Au2Ga8O21 in C2/m; ML-DFT (r2SCAN); isochoric specific heat at 298 K: 0.433 J/(g K)
BCuTe in P21/c; ML-DFT (r2SCAN); isochoric specific heat at 298 K: 0.306 J/(g K)
Ac2TiO5 in Pnma; ML-DFT (r2SCAN); isochoric specific heat at 298 K: 0.286 J/(g K)
Cu2La2Mn4O11 in Cmmm; ML-r²SCAN+U; isochoric specific heat at 298 K: 0.475 J/(g K)
Ca2MgMoO6 in P1; ML-DFT (r2SCAN); isochoric specific heat at 298 K: 0.651 J/(g K)
KB3H8 in Pmn21; ML-r²SCAN+rVV10; isochoric specific heat at 298 K: 1.35 J/(g K)
MgMnTeO6 in Ccc2; ML-DFT (r2SCAN); isochoric specific heat at 298 K: 0.521 J/(g K)
TiGeO4 in P21/c; ML-DFT (r2SCAN); isochoric specific heat at 298 K: 0.590 J/(g K)
Sr7ZnB16C16 in P-1; ML-DFT (r2SCAN); isochoric specific heat at 298 K: 0.537 J/(g K)
Na2In5AsSe6S in C2/c; ML-r²SCAN+rVV10; isochoric specific heat at 298 K: 0.298 J/(g K)
B2CO in Pna21; ML-DFT (r2SCAN); isochoric specific heat at 298 K: 0.801 J/(g K)
Sr2CdTeO6 in P-1; ML-DFT (r2SCAN); isochoric specific heat at 298 K: 0.392 J/(g K)
MgZnSnTe4 in I-4; ML-r²SCAN+rVV10; isochoric specific heat at 298 K: 0.233 J/(g K)
Zn(AlF4)F in C2/c; ML-r²SCAN+U; isochoric specific heat at 298 K: 0.736 J/(g K)
zinc blende SnSi; ML-DFT (r2SCAN); isochoric specific heat at 298 K: 0.303 J/(g K)
Sr2ZnP2 in Ibam; ML-r²SCAN+rVV10; isochoric specific heat at 298 K: 0.388 J/(g K)
Be3LaScSe6 in R-3c; ML-r²SCAN+rVV10; isochoric specific heat at 298 K: 0.352 J/(g K)
InGaFeSe3S in R3c; ML-DFT (r2SCAN); isochoric specific heat at 298 K: 0.324 J/(g K)
Y6Zn2TeIr2O5 in C2/m; ML-DFT (r2SCAN); isochoric specific heat at 298 K: 0.285 J/(g K)
Sr2Be2Zn3Ge2Se2O7 in P-1; ML-DFT (r2SCAN); isochoric specific heat at 298 K: 0.445 J/(g K)
YPdIn in P-62m; ML-DFT (r2SCAN); isochoric specific heat at 298 K: 0.236 J/(g K)
Li3CoO3 in P-1; ML-r²SCAN+U; isochoric specific heat at 298 K: 1.00 J/(g K)
CaSi6O13 in R-3; ML-r²SCAN+U; isochoric specific heat at 298 K: 0.724 J/(g K)
LaIn2 in P6/mmm; ML-DFT (r2SCAN); isochoric specific heat at 298 K: 0.199 J/(g K)